Approximate values from a learned model.

glassy silicon aluminum calcium oxynitride (Al/(Si+Al+Ca) = 0.31, Ca/(Si+Al+Ca) = 0.08, N/(N+O) = 0.17) was studied in ML-r2SCAN+rVV10 (remark: a learned potential made the glass), where its Young's modulus equals 107 GPa.
melt-quenched amorphous Fe0.81Si0.07B0.12 was studied in ML-DFT-r2SCAN (remark: a learned potential made the glass; the modulus is about 15% above a fully relaxed glass's), where its Young's modulus equals 161 GPa.
amorphous Si87Mg13 oxynitride with 9% N was studied in ML-r2SCAN+rVV10 (remark: a learned potential made the glass), where its Young's modulus equals 84 GPa.
Within ML-r2SCAN+rVV10, amorphous Ge57Sb15Si4S24 (remark: a learned potential made the glass) is found to have a Young's modulus of 53 GPa.
glassy Sn0.76Al0.24O1.88 was studied in ML-r2SCAN+rVV10 (remark: a learned potential made the glass), where its Young's modulus equals 139 GPa.
Within ML-r2SCAN+rVV10, glassy Ca0.14Te0.72S0.14 (remark: a learned potential made the glass) is found to have a Young's modulus of 21.8 GPa.
glassy Ta0.95Zr0.05O2.48 was studied in ML-r2SCAN+rVV10 (remark: a learned potential made the glass), where its Young's modulus equals 94 GPa.
amorphous Al63Hf34Nb3 oxide was studied in ML-r2SCAN+rVV10 (remark: a learned potential made the glass), where its Young's modulus equals 154 GPa.